Approximate values from a learned model for known or invented materials (not simulated directly):

With ML-r2SCAN+rVV10 with HSE06 band edges, we obtain for Pmmn RuB2(001) on P63/mmc BN(0001) (remark: this method failed a lab check) an E_c − E_F at the interface of 1.89 eV.

With ML-r2SCAN+rVV10 with HSE06 band edges, we obtain for TmMg (110) [Pm-3m] on top of MgO (100) [Fm-3m] (remark: this method failed a lab check; 4f levels left out) an E_c − E_F at the interface of 1.86 eV.

With ML-r2SCAN+rVV10 with HSE06 band edges, we obtain for P4/mmm TiAl(101) on F-43m HfPdSn(110) (remark: this method failed a lab check) an E_c − E_F at the interface of 0.18 eV.

Calculations on Co2FeAl (100) [Fm-3m] on top of GeSe (001) [Pnma] with ML-r2SCAN+rVV10 with HSE06 band edges (remark: this method failed a lab check) yield an E_c − E_F at the interface of 0.80 eV.